Predictions of a model fitted to DFT for real and hypothetical materials (not calculations):

When the Tl vacancy in Tl2HgSe2 (Pbam) (in the growth that favours it most) is calculated with ML-r²SCAN with HSE06 band edges (remark: further charges may be stable), the formation energy ΔE_f with the Fermi level at the center of the bandgap is 0.24 eV.